These calculated values have been blurred a little, so none is exact

We ran approximate HSE06 on the (N_{P} + Sn_{In}) complex in indium(III) phosphide and found that its E_bind (energy released on pairing) for E_F at the VBM is 0.06 eV.

When the (V_{Ca} + Fᵢ) complex in calcium fluoride (No. 225) is calculated with approximate HSE06, the E_bind (energy released on pairing) for V_{Ca}[-1] + Fᵢ[0] -> (V_{Ca}-Fᵢ)[-1] is 0.96 eV.

We ran approximate HSE06 on the (O_{N} + S_{N}) complex in gallium(III) nitride and found that its E_bind (energy released on pairing) for neutral pair from neutral constituents is -0.18 eV.

We ran approximate HSE06 on the (Ag_{Zn} + Sn_{Zn}) complex in zinc(II) oxide and found that its E_bind (energy released on pairing) for Ag_{Zn}[0] + Sn_{Zn}[+2] -> (Ag_{Zn}-Sn_{Zn})[+2] is 0.46 eV.

When the (In_{Si} + Zn_{Si}) complex in silicon is calculated with approximate HSE06, the E_bind (energy released on pairing) for E_F at midgap is 0.88 eV.

We ran approximate HSE06 on the (F_{O} + Sb_{Ge}) complex in argutite (germania) and found that its charge-state transition level (+2/0) referenced to the VBM is 3.42 eV.

When the (Al_{Zn} + V_{Te}) complex in zinc telluride is calculated with approximate HSE06 (remark: the host may rearrange around Al_Zn–v_Te(-1); Al_Zn–v_Te can rearrange into a lower defect), the charge-state transition level (+1/-1) referenced to the VBM is 1.29 eV.

We ran approximate HSE06 on Si on B's site next to a vacancy of B in BN (F-43m) and found that its E_bind (energy released on pairing) for Si_{B}[+1] + V_{B}[-2] -> (Si_{B}-V_{B})[-1] is 2.1 eV.

When cobalt interstitial migration in germanium (+1 charge state, unpaired electrons: 2) is calculated with approximate r²SCAN (remark: The search reached its limit of time before it had tried every likely hop, so a lower path is likelier than usual), the E_m (3D) is 0.3 eV.

When the (Mg_{Ga} + N_{O}) complex in β-gallium(III) oxide (No. 12) is calculated with approximate HSE06 (remark: Mg_Ga–N_O(+1) is lower with its parts further apart; Mg_Ga–N_O(+1) has rearranged away from the named sites; the host may rearrange around Mg_Ga–N_O(+1)), the charge-state transition level (+3/+1) referenced to the VBM is 1.5 eV.

When the (Ca_{Zr} + Ga_{Zr}) complex in monoclinic zirconium dioxide is calculated with approximate HSE06 (remark: the host may rearrange around Ca_Zr–Ga_Zr(-1); the host may rearrange around Ca_Zr(0)), the E_bind (energy released on pairing) for Ca_{Zr}[0] + Ga_{Zr}[-1] -> (Ca_{Zr}-Ga_{Zr})[-1] is 0.92 eV.

We ran approximate HSE06 on the (Ge_{Y} + Ge_{Y}) complex in cubic yttria and found that its charge-state transition level (+2/0) referenced to the VBM is 3.04 eV.

When the V_{As} defect in cubic boron arsenide is calculated with approximate HSE06 (remark: v_As(+1) can rearrange into a lower defect; v_As(0) can rearrange into a lower defect), the charge-state transition level (+1/0) referenced to the VBM is 0.41 eV.

We ran approximate HSE06 on the (B_{Si} + V_{Si}) complex in zinc-blende Si₀.₅Ge₀.₅ (an ordered alloy) (remark: B_Si–v_Si(+1) can rearrange into a lower defect; B_Si–v_Si can rearrange into a lower defect) and found that its charge-state transition level (+1/0) referenced to the VBM is 0.06 eV.

When lanthanum interstitial migration in θ-aluminum oxide (No. 12) (+3 charge state) is calculated with approximate HSE06, the barrier to migration in the [0 1 0] direction is 1.66 eV.

We ran approximate r²SCAN on Fe migration by the interstitial mechanism in Cu2O (Pn-3m) (cuprite, charge +1, unpaired electrons: 3) (remark: The search reached its limit of time before it had tried every likely hop, so a lower path is likelier than usual; The lowest form's or the saddle's largest moves, in the smaller cell and then in HSE06, add up to over 0.8 Å, so HSE06's value is less sure) and found that its E_m (3D) is 0.15 eV.

We ran approximate HSE06 on the (Al_{Si} + Liᵢ) complex in alpha-quartz silicon dioxide and found that its E_bind (energy released on pairing) for neutral pair from neutral constituents is 7.17 eV.

We ran approximate HSE06 on the (P_{C} + V_{C}) complex in 4H-silicon carbide and found that its E_bind (energy released on pairing) for P_{C}[+1] + V_{C}[0] -> (P_{C}-V_{C})[+1] is 0.65 eV.

When the (Zr_{Hf} + Cuᵢ) complex in monoclinic hafnia (No. 14) is calculated with approximate HSE06, the charge-state transition level (+1/-1) referenced to the VBM is 4.99 eV.

When the (Al_{C} + Ge_{C}) complex in cubic diamond (carbon) is calculated with approximate HSE06, the E_bind (energy released on pairing) for Al_{C}[0] + Ge_{C}[0] -> (Al_{C}-Ge_{C})[0] is -0.98 eV.

We ran approximate HSE06 on Nb on W's site next to a vacancy of W in 2H-WS2 (P63/mmc) and found that its E_bind (energy released on pairing) for Nb_{W}[-1] + V_{W}[0] -> (Nb_{W}-V_{W})[-1] is -0.05 eV.

We ran approximate HSE06 on C on O's site in hexagonal La2O3 (P-3m1) (remark: the host may rearrange around C_O(+2)) and found that its charge-state transition level (+2/0) referenced to the VBM is 2.68 eV.

We ran approximate HSE06 on the (Nb_{Ti} + Hᵢ) complex in rutile (titania) (remark: sensitive to the host's soft mode) and found that its E_bind (energy released on pairing) for Nb_{Ti}[0] + Hᵢ[0] -> (Nb_{Ti}-Hᵢ)[0] is -0.16 eV.

When the (F_{O} + V_{O}) complex in cubic scandia is calculated with approximate HSE06, the E_bind (energy released on pairing) for F_{O}[+1] + V_{O}[+2] -> (F_{O}-V_{O})[+3] is -0.27 eV.